Task: estimate the ML-DFT-r2SCAN result for orthorhombic Ca3MgSn2 (space group Ibam).
Answer: conduction-band effective mass 0.41 m_e

Q: What does ML-r2SCAN+U give for MgCo2V2O8 (space group C2/m)?
A: The conduction-band effective mass is 7.0 m_e.

Q: What does ML-DFT-r2SCAN give for orthorhombic C4H4B2N20 (space group Iba2)?
A: The conduction-band effective mass is 11.1 m_e.

Task: estimate the ML-r2SCAN+rVV10 result for monoclinic Pt2GeO6 (space group C2/m).
Answer: conduction-band effective mass 0.99 m_e